Values estimated by a neural network for materials that may not exist (not first-principles results).

Calculations on C4H6N3NaO6 (P2_1/c) with ML-r2SCAN+SOC yield a valence-band linear Rashba/Dresselhaus spin-splitting coefficient of 0.0000 eV Å.